Surrogate-model predictions for real and hypothetical materials (not calculations)

formula & space group & theory & room-temperature resistivity [uOhm cm] \\
\hline
BaSnIn2 & Cmcm & ML-PBEsol + SOC & 43 \\
In5Ge & Cmmm, #65 & ML-r²SCAN & 18 \\
In2Ti3Hf3N6 & C2, #5 & ML-PBEsol & 36 \\
Hf2ScSb & P4_2/mmc, #131 & ML-r²SCAN & 80 \\
Y2NbN3 & P-3m1 & ML-r²SCAN & 54 \\
WPdP & P-62m, #189 & ML-PBEsol + SOC & 113 \\
Nb3N & I-4, #82 & ML-PBEsol & 136 \\
TiPt2Ge & Imm2, #44 & ML-PBEsol + SOC & 81 \\
GaNiY & P-62m, #189 & ML-PBEsol + SOC & 51 \\
CrHfSe3 & Cc, #9 & ML-r²SCAN & 165 \\
AlY2 & Pnma, #62 & ML-r²SCAN & 106 \\
Zn2InN & Pmc21 & ML-r²SCAN & 23 \\
Ti2SiC MAX phase & - & ML-r²SCAN & 16 \\
Tc5Rh2Ge2 & I4/mmm, #139 & ML-r²SCAN & 35 \\
Au13Zn10Al5Sr26 & Cmmm, #65 & ML-r²SCAN & 114 \\
Co7Ge4 & Cmcm, #63 & ML-r²SCAN & 63 \\
Ti3ZnPo & P4/nmm & ML-r²SCAN & 75 \\
Cu4ZnVSr & Fdd2, #43 & ML-r²SCAN & 60 \\
Ti5HfN5 & C2/m, #12 & ML-r²SCAN & 44 \\
CaSb2 & P21/m & ML-PBEsol + SOC & 91 \\
Mg7Zr3ScCu7 & P4/nmm & ML-r²SCAN & 26 \\
Sc3TaC4 & I4/m & ML-r²SCAN & 25 \\
PrBe13 & I4/m & ML-r²SCAN & 14 \\
NiAg2Te2Pt & Fd-3m, #227 & ML-PBEsol + SOC & 45 \\